| Formula | Symmetry | System | Theory | Migration barrier Em [eV] |
|---|---|---|---|---|
| Zn2GeO4 | P4322 | Zn migration by the vacancy mechanism, charge: 2, path: the easiest | ML-HSE06 on a learned potential's paths | 0.24 |
| VMoGaC | P63mc | V migration by the vacancy mechanism, path: the easiest | ML-r2SCAN on a learned potential's paths | 3.37 |
| AgAlSe2 | I-42d | Ag migration by the interstitial mechanism, charge: 1, path: the easiest | ML-HSE06 on a learned potential's paths | 0.05 |
| Bi2TeS2 | Immm, No. 71 | bismuth vacancy diffusion, ion charge: 3, path: the easiest | ML-r2SCAN+rVV10 on a learned potential's paths | 0.83 |
| TiIr3Zn2 | Cmmm, No. 65 | zinc hopping between interstitial positions, path: the easiest | ML-r2SCAN on a learned potential's paths | 0.39 |
| ZrO2 | Pbca | O migration by the vacancy mechanism, charge: -2, path: the easiest | ML-r2SCAN on a learned potential's paths | 0.72 |
| PaCuO2 | R-3m, No. 166 | copper hopping between interstitial positions, ion charge: 1, path: the easiest | ML-r2SCAN on a learned potential's paths | 0.40 |
| Cu3Zn2TaO6 | P-1 | Cu migration by the vacancy mechanism, charge: 2, path: the easiest | ML-r2SCAN on a learned potential's paths | 0.84 |
| MgBr2 | Pnma, No. 62 | bromine vacancy diffusion, ion charge: -1, path: the easiest | ML-HSE06 on a learned potential's paths | 0.56 |
| SrZn2Si3O9 | P2 | Zn migration by the vacancy mechanism, charge: 2, path: the easiest | ML-r2SCAN+U on a learned potential's paths | 1.05 |
| CaMgAl | Pnma, No. 62 | aluminum vacancy diffusion, path: the easiest | ML-r2SCAN on a learned potential's paths | 1.18 |
| NaClF4 | I4/mcm, No. 140 | fluorine vacancy diffusion, ion charge: -1, path: the easiest | ML-r2SCAN on a learned potential's paths | 0.34 |
| Mg3BeTe4 | P-43m, No. 215 | magnesium hopping between interstitial positions, ion charge: 2, path: the easiest | ML-HSE06 on a learned potential's paths | 0.59 |
| Mg | I4/mmm, No. 139 | magnesium hopping between interstitial positions, path: the easiest | ML-r2SCAN on a learned potential's paths | 0.01 |
| C6H18O8P2Zn | C2/c, No. 15 | phosphorus hopping between interstitial positions, ion charge: 2, path: the easiest | ML-HSE06 on a learned potential's paths | 1.04 |
| Li2GeS3 | Cmc21 | Li migration by the interstitial mechanism, charge: 1, path: the easiest | ML-HSE06 on a learned potential's paths | 0.30 |
| Co2Ti3O8 | C2/m | O migration by the vacancy mechanism, charge: -2, path: the easiest | ML-HSE06 on a learned potential's paths | 0.77 |
| HfB | Cmcm, No. 63 | boron vacancy diffusion, path: the easiest | ML-r2SCAN on a learned potential's paths | 1.73 |
| NaAgSc2Se4 | R-3m, No. 166 | selenium hopping between interstitial positions, path: the easiest | ML-HSE06 on a learned potential's paths | 0.39 |
| ordered Sr0.25Ca0.75O | C2/m, No. 12 | strontium vacancy diffusion, ion charge: 1, path: the easiest | ML-HSE06 on a learned potential's paths | 1.77 |
| ZnLu2O4 | Fd-3m, No. 227 | oxygen vacancy diffusion, ion charge: -2, path: the easiest | ML-HSE06 on a learned potential's paths | 1.14 |
| Bi2Se3 | R-3m, No. 166 | selenium vacancy diffusion, ion charge: -2, path: the easiest | ML-r2SCAN+rVV10 on a learned potential's paths | 1.13 |
| Sr6Nb8In3O25 | Pnma, No. 62 | oxygen vacancy diffusion, path: the easiest | ML-r2SCAN on a learned potential's paths | 1.19 |
| SrBiO(BO3) | Pnma, No. 62 | strontium vacancy diffusion, ion charge: 2, path: the easiest | ML-r2SCAN on a learned potential's paths | 2.57 |
| Na2Se3 | Cmc21, No. 36 | sodium vacancy diffusion, ion charge: 1, path: the easiest | ML-r2SCAN+rVV10 on a learned potential's paths | 0.36 |
| PdNi2 | Immm | Ni migration by the vacancy mechanism, path: the easiest | ML-r2SCAN on a learned potential's paths | 0.93 |
| Ca2Y2Te3Pb2S3 | P-1, No. 2 | lead vacancy diffusion, ion charge: 1, path: the easiest | ML-r2SCAN on a learned potential's paths | 1.29 |
| La2Si2Mo3S7O9 | C2/c, No. 15 | lanthanum vacancy diffusion, ion charge: 3, path: the easiest | ML-r2SCAN on a learned potential's paths | 2.23 |
| SrCO3 | Pnma, No. 62 | strontium hopping between interstitial positions, ion charge: 2, path: the easiest | ML-r2SCAN on a learned potential's paths | 0.63 |
| Co2GeO4 | Pnma | Co migration by the vacancy mechanism, charge: 2, path: the easiest | ML-r2SCAN+U on a learned potential's paths | 0.71 |
| Y3LuNi16N8 | I-4m2 | Ni migration by the vacancy mechanism, path: the easiest | ML-r2SCAN on a learned potential's paths | 1.30 |
| KSr6O3NH2Cl2 | P-1 | K migration by the vacancy mechanism, charge: 1, path: the easiest | ML-r2SCAN+rVV10 on a learned potential's paths | 0.78 |